Values estimated by a neural network for known or invented materials (not first-principles results):

NaGaGe (F4̄3m) by ML-r2SCAN+rVV10 → modulus of rigidity 36.1 GPa
V₃CuAgF₁₀ (P6̄m2) by ML-r2SCAN → modulus of rigidity 20.5 GPa
ZrTa₁₄W (I4̄2d) by ML-r2SCAN → modulus of rigidity 57 GPa
NaTi₅Sb₄₈Te₁₀Se₉ (C2) by ML-r2SCAN → modulus of rigidity 14.1 GPa
AgHg (P63/mmc) by ML-r2SCAN → modulus of rigidity 12.4 GPa
Y₃Co₆Ge₅ (Immm) by ML-r2SCAN → modulus of rigidity 74 GPa
AgMgTe₂ (Amm2) by ML-r2SCAN → modulus of rigidity 12.3 GPa
NaLaW₃O₈ (P3m1) by ML-r2SCAN+rVV10 → modulus of rigidity 65 GPa
ZrSnO₃ (R3m) by ML-r2SCAN → modulus of rigidity 51 GPa
Na₆ZnTi₃Si₂O₈(PO₄)₄ (P1) by ML-r2SCAN+rVV10 → modulus of rigidity 51 GPa
La₂Zn₂Cr₂Co₃Ag₃ (P4/mmm) by ML-r2SCAN → modulus of rigidity 31.7 GPa
Na₄Li₂Mg₂ZnF₁₂ (Cmcm) by ML-r2SCAN → modulus of rigidity 37.5 GPa
ZnFe₇NiOsO₁₅ (C2/c) by ML-r2SCAN+U → modulus of rigidity 71 GPa
DyHf₄Hg₅ (Cmmm) by ML-r2SCAN → modulus of rigidity 36.8 GPa
Hg₂Mn₂O₇ (Fd3̄m) by ML-r2SCAN → modulus of rigidity 77 GPa
Y3PtSn3 (C2/m) by ML-r2SCAN → modulus of rigidity 41.2 GPa